TaB₂ (10-11) on a CaO (100) substrate by ML-r2SCAN+rVV10 with HSE06 band edges (remark: this method failed a lab check) -> electron barrier 2.10 eV
P63/mmc Ti(0001) on R-3c InF3(10-14), fit 2 by ML-r2SCAN+rVV10 with HSE06 band edges (remark: this method failed a lab check) -> electron barrier 0.19 eV